Surrogate-model predictions

Q: What does ML-estimated HSE06 give for the nearest-neighbour pair of Lu on the Hf sublattice and the V_Hf defect in o-HfO2 in Pca21?
A: The binding energy (positive if they attract) (Fermi level at mid-gap) is -0.48 eV.

Q: What does ML-predicted HSE06 give for the K interstitial immediately neighbouring the F-on-O substitution in alpha-Al2O3?
A: The energy released by the reaction F_O(+1) + K_i(+1) → F_O–K_i(+2) is -0.34 eV.